Surrogate-model predictions

{"compound": "orthorhombic TiSi2 (titanium disilicide)", "space_group": "No. 70", "system": "diffusion of the Se_Si-V_Si complex, C54", "method": "ML-predicted DFT (r2SCAN)", "migration barrier [eV]": 1.01}
{"compound": "CoSi2", "space_group": "Fm-3m", "system": "Ca migration by the vacancy mechanism, fluorite-type, on Co's site, paired with a vacancy of Co", "method": "estimated DFT (r2SCAN)", "migration barrier [eV]": 2.83}
{"compound": "Ga2O3", "space_group": "C2/m", "system": "Br migration by the interstitial mechanism, β-phase, charge +3", "method": "ML-predicted DFT (r2SCAN)", "migration barrier [eV]": 0.77}
{"compound": "cubic Si (silicon)", "space_group": "No. 227", "system": "Ni diffusing interstitially, diamond-cubic, 2+ charge state", "method": "estimated DFT (r2SCAN)", "migration barrier [eV]": 0.54}
{"compound": "cubic GaSb (gallium antimonide)", "space_group": "No. 216", "system": "P diffusing interstitially, zinc-blende, 1+ charge state", "method": "ML-DFT (r2SCAN)", "migration barrier [eV]": 0.49}
{"compound": "InP", "space_group": "F-43m", "system": "H migration by the interstitial mechanism, zinc-blende, charge -1", "method": "estimated DFT (r2SCAN)", "migration barrier [eV]": 1.09}
{"compound": "hexagonal TaN (tantalum nitride)", "space_group": "No. 187", "system": "diffusion of the Al_N-V_N complex, WC-type", "method": "estimated DFT (r2SCAN)", "migration barrier [eV]": 5.23}
{"compound": "rhombohedral Al2O3 (alumina)", "space_group": "No. 167", "system": "Co diffusing interstitially, corundum, neutral charge state", "method": "ML-predicted hybrid DFT (HSE06)", "migration barrier [eV]": 1.77}
{"compound": "cubic ZnTe (zinc telluride)", "space_group": "No. 216", "system": "diffusion of the O_Te-V_Te complex, zinc-blende, 2+ charge state", "method": "surrogate hybrid DFT (HSE06)", "migration barrier [eV]": 1.54}
{"compound": "ZrO2", "space_group": "P42/nmc", "system": "Ag migration by the interstitial mechanism, tetragonal, charge 0", "method": "ML-DFT (r2SCAN)", "migration barrier [eV]": 1.47}
{"compound": "cubic ZnSe (zinc selenide)", "space_group": "No. 216", "system": "Zr diffusing interstitially, zinc-blende, 4+ charge state", "method": "surrogate DFT (r2SCAN)", "migration barrier [eV]": 1.65}
{"compound": "cubic CdTe (cadmium telluride)", "space_group": "No. 216", "system": "diffusion of the Y_Cd-V_Cd complex, zinc-blende, 1- charge state", "method": "ML-hybrid DFT (HSE06)", "migration barrier [eV]": 1.33}
{"compound": "SnO", "space_group": "P4/nmm", "system": "Hf migration by the interstitial mechanism, tetragonal, charge +2", "method": "estimated DFT (r2SCAN)", "migration barrier [eV]": 1.4}
{"compound": "Sc2O3", "space_group": "Ia-3", "system": "W migration by the interstitial mechanism, bixbyite, charge +2", "method": "surrogate DFT (r2SCAN)", "migration barrier [eV]": 2.32}
{"compound": "hexagonal MoS2 (molybdenum disulfide)", "space_group": "No. 194", "system": "Sb diffusing interstitially, bulk 2H, 1- charge state", "method": "estimated DFT (r2SCAN)", "migration barrier [eV]": 0.88}
{"compound": "Ge", "space_group": "Fd-3m", "system": "Y migration by the vacancy mechanism, diamond-cubic, on Ge's site, paired with a vacancy of Ge, charge +3", "method": "ML-predicted DFT (r2SCAN)", "migration barrier [eV]": 1.83}